Estimated by a model fitted to DFT

surrogate HSE06 gives O at a N site paired with an extra, interstitial Ni atom in wurtzite AlN [P63mc] (remark: shallow levels aren't counted) a +1/0 transition level relative to the CBM (downward) of 0.99 eV.

estimated HSE06 gives Re occupying one B site and Nb at a site normally held by B side by side in bulk hexagonal BN (remark: shallow levels aren't counted) a +4/+2 transition level relative to the CBM (downward) of 4.95 eV.

ML-predicted HSE06 gives Al on the Ge site paired with Te replacing an O atom in argutite (GeO2) (remark: shallow levels aren't counted) an energy of the 0/-1 transition below the conduction band bottom of 1.83 eV.

ML-estimated HSE06 gives Ag on Si's site next to B on Si's site in alpha-quartz SiO2 [P3221] (remark: shallow levels aren't counted) a ε(-3/-4) measured down from the conduction band edge of 2.38 eV.

ML-estimated HSE06 predicts that the Fe_i-Li_i complex in Si-I (remark: shallow levels aren't counted) has a +2/+1 level below the conduction band minimum of 0.83 eV.

surrogate HSE06 gives a nearest-neighbor pair of an extra, interstitial N atom and substitutional F on the O sublattice in α-Al2O3 (remark: shallow levels aren't counted) a distance of the +3/+2 level below the conduction band of 7.02 eV.

surrogate HSE06 predicts that interstitial Cr next to interstitial K in 4H-SiC [P63mc] (remark: shallow levels aren't counted) has a charge transition level (+3/+2) below the conduction band minimum of 2.62 eV.

ML-estimated HSE06 gives the first-neighbour pair formed by a single Fe atom replacing W and the Cu_i defect in 2H-WS2 [P63/mmc] (remark: shallow levels aren't counted) a depth of the +1/-1 level below the CBM of 1.12 eV.